| formula | space group | system | functional | remark | result |
|---|---|---|---|---|---|
| orthorhombic Sc3GaS2 | Immm | - | ML-DFT (r2SCAN) | - | largest gap in the vibrational density of states (VDOS) 8 cm^-1 |
| monoclinic ScNbO4 | C2/m | H at an interstitial site | ML-DD-RSH-CAM | further charges may be stable | transition level ε(0/1-) measured down from the CBM 0.8 eV |